Estimates for ideal, clean interfaces

| crystal | functional | remark | work of separation [J/m²] |
|---|---|---|---|
| Pnma Pt3Ge2(100) on R-3m LiPb(11-20) | ML-r2SCAN+rVV10 | - | 2.16 |
| NdMg2(111) with a Ti(10-11) overlayer | ML-r2SCAN+rVV10 | - | 2.66 |
| hexagonal CdSe(0001)A with a Ga(111) overlayer | ML-r2SCAN+rVV10 | this method failed a lab check: work of separation | 0.77 |
| InAs(100) with a V(110) overlayer | ML-r2SCAN+rVV10 | this method failed a lab check: work of separation | 2.9 |